# Values estimated by a neural network

ML-r2SCAN+rVV10 run on Nb₂CuS₄ (Pnnm) finished: total density of states (TDOS) at EF = 0.401 per eV per atom
ML-DFT-PBEsol run on TiPt₂Si (Fm3̄m) finished: total density of states (TDOS) at EF = 0.77 per eV per atom
ML-DFT-PBEsol run on Mg₇TmB₁₆ (P6/mmm) finished: total density of states (TDOS) at EF = 0.197 per eV per atom
ML-DFT-r2SCAN run on LaScS2 (R-3m) finished: total density of states (TDOS) at EF = 0.510 per eV per atom
ML-r2SCAN+rVV10 run on TiH (Fm-3m) finished: total density of states (TDOS) at EF = 0.554 per eV per atom
ML-DFT-r2SCAN run on Cr2Ga9Au (P4/mmm) finished: total density of states (TDOS) at EF = 0.352 per eV per atom
ML-DFT-r2SCAN run on Ti₁₇Ge₇ (I422) finished: total density of states (TDOS) at EF = 0.67 per eV per atom
ML-DFT-r2SCAN run on LaZrSb (P4/nmm) finished: total density of states (TDOS) at EF = 0.589 per eV per atom